Surrogate-model predictions

ML-estimated r2SCAN+rVV10 predicts that the Cu2GeSe3(010)/InGaP2(112) [zincblende (110)] interface has a work per unit area to separate the interface into two free surfaces of 1.52 J m⁻².
ML-estimated r2SCAN+rVV10 gives P63/mmc PtSn(10-10) on P-3m1 CaMg2As2(10-11) (remark: this method failed a lab check: work of separation) a work per unit area to separate the interface into two free surfaces of 0.96 J m⁻².
ML-estimated r2SCAN+rVV10 gives CuPd(110)/SiO2(101) (α-cristobalite structure) (remark: this method failed a lab check: a work of adhesion's change between two substrates) a reversible work per unit area to separate the interface into two free surfaces of 0.35 J m⁻².
ML-estimated r2SCAN+rVV10 gives the K3Sb(0001)/HfS2(0001) interface a work per unit area to separate the interface into two free surfaces of 0.54 J m⁻².
ML-estimated r2SCAN+rVV10 gives the GdSb(100)/IrGe4(10-11) interface a work per unit area to separate the interface into two free surfaces of 1.55 J m⁻².
ML-estimated r2SCAN+rVV10 gives the NbGa3(001)/Sr2Ta2O7(010) interface (remark: this method failed a lab check: work of separation) a work per unit area to separate the interface into two free surfaces of 0.96 J m⁻².
ML-estimated r2SCAN+rVV10 gives the LaSeF(0001)/hexagonal ZnS(10-10) [4H polytype] interface a work per unit area to separate the interface into two free surfaces of 0.69 J m⁻².
ML-estimated r2SCAN+rVV10 gives the Y3Ge5(001)/YbSi2(11-21) interface a work per unit area to separate the interface into two free surfaces of 1.73 J m⁻².
ML-estimated r2SCAN+rVV10 gives the ErAs(100)/LiGa(100) interface a work per unit area to separate the interface into two free surfaces of 1.09 J m⁻².
ML-estimated r2SCAN+rVV10 predicts that Cu3Au(111)/MgF2(101) (rutile structure) (remark: this method failed a lab check: a work of adhesion's change between two substrates) has a reversible work per unit area to separate the interface into two free surfaces of 0.63 J m⁻².
ML-estimated r2SCAN+rVV10 predicts that the SrAu2O4(112)/hexagonal CdS(10-10) interface has a work per unit area to separate the interface into two free surfaces of 1.09 J m⁻².
ML-estimated r2SCAN+rVV10 gives the Ba2OTe(001)/AlF3(10-14) interface a work per unit area to separate the interface into two free surfaces of 0.4 J m⁻².
ML-estimated r2SCAN+rVV10 predicts that Pbca HfO2(010) on Cmc21 Si2N2O(110) has a work per unit area to separate the interface into two free surfaces of 3.04 J m⁻².
ML-estimated r2SCAN+rVV10 predicts that the TiIr3(110)/HfRu(100) interface has a work per unit area to separate the interface into two free surfaces of 5.69 J m⁻².
ML-estimated r2SCAN+rVV10 gives P63/mmc Re(10-10) on P-421c Pd4S(100) a work per unit area to separate the interface into two free surfaces of 4.27 J m⁻².
ML-estimated r2SCAN+rVV10 predicts that the YRh2(111)/ZnO2H2(001) interface (remark: this method failed a lab check: work of separation) has a work per unit area to separate the interface into two free surfaces of 2.32 J m⁻².
ML-estimated r2SCAN+rVV10 predicts that the cubic TaN(100)/NiSi(011) interface has a work per unit area to separate the interface into two free surfaces of 2.37 J m⁻².
ML-estimated r2SCAN+rVV10 gives I4/mmm In(001) on Pa-3 MgTe2(100) (remark: this method failed a lab check: work of separation) a work per unit area to separate the interface into two free surfaces of 0.55 J m⁻².
ML-estimated r2SCAN+rVV10 predicts that the CaAg(111)/PbCl2(101) interface (remark: this method failed a lab check: work of separation) has a work per unit area to separate the interface into two free surfaces of 1.3 J m⁻².
ML-estimated r2SCAN+rVV10 gives the NiSi(011)/Al(100) interface a work per unit area to separate the interface into two free surfaces of 2.31 J m⁻².
ML-estimated r2SCAN+rVV10 gives P63/mmc La(0001) on Fd-3m C(111) (remark: this method failed a lab check: work of separation) a work per unit area to separate the interface into two free surfaces of 4.46 J m⁻².
ML-estimated r2SCAN+rVV10 predicts that the YRh2(111)/Fe3C(110) interface has a work per unit area to separate the interface into two free surfaces of 3.12 J m⁻².
ML-estimated r2SCAN+rVV10 predicts that Fd-3m LaRh2(110) on Fd-3m LaNi2(110) has a work per unit area to separate the interface into two free surfaces of 3.78 J m⁻².
ML-estimated r2SCAN+rVV10 gives the K(110)/RbLuO2(0001) interface (remark: this method failed a lab check: work of separation) a work per unit area to separate the interface into two free surfaces of 0.11 J m⁻².
ML-estimated r2SCAN+rVV10 gives P4/nmm TaMoN(001) on Pnma PtSi(100) a work per unit area to separate the interface into two free surfaces of 2.14 J m⁻².
ML-estimated r2SCAN+rVV10 predicts that P6/mmm MgB2(10-10) on Fd-3m Ge(111) (remark: this method failed a lab check: work of separation) has a work per unit area to separate the interface into two free surfaces of 2.21 J m⁻².
ML-estimated r2SCAN+rVV10 gives the Pt3Ge2(100)/PtAl(110) interface a work per unit area to separate the interface into two free surfaces of 3.33 J m⁻².
ML-estimated r2SCAN+rVV10 gives P63/mmc La(0001) on P63/mmc K3P(0001) (remark: this method failed a lab check: work of separation) a work per unit area to separate the interface into two free surfaces of 0.56 J m⁻².
ML-estimated r2SCAN+rVV10 predicts that the CaGeN2(001)/Bi2GeO5(110) interface has a work per unit area to separate the interface into two free surfaces of 1.66 J m⁻².
ML-estimated r2SCAN+rVV10 predicts that P63/mmc Cd(0001) on Pnma TiSi(110) has a work per unit area to separate the interface into two free surfaces of 1.45 J m⁻².
ML-estimated r2SCAN+rVV10 gives the Gd2BiO2(001)/Sc2C(0001) interface a work per unit area to separate the interface into two free surfaces of 2.7 J m⁻².
ML-estimated r2SCAN+rVV10 predicts that Im-3m Nb(100) on Pm-3m ErMg(100) has a work per unit area to separate the interface into two free surfaces of 2.86 J m⁻².